# Predictions of a model fitted to DFT for known or invented materials (not simulated directly)

With ML-r2SCAN, we obtain for Na5AlO4 [No. 59] (absolute temperature 300 K) an isotopically pure lattice thermal conductivity of 4 W/(m K).

With ML-r²SCAN+rVV10, we obtain for MnPdF4 [P21/c] (at 300 K) an isotopically pure lattice thermal conductivity of 4 W/(m K).

Calculations on Sr4Cd3HgS8 [Pc] with ML-r2SCAN yield a mean lattice thermal conductivity with one isotope of each element at 300 K by the Boltzmann equation in r2SCAN of 0.8 W/(m K).

Calculations on Hf3SnO8 [No. 2] (temperature: 300) with ML-r2SCAN yield a mean lattice thermal conductivity with one isotope of each element at 300 K by the Boltzmann equation in r2SCAN of 6 W/(m K).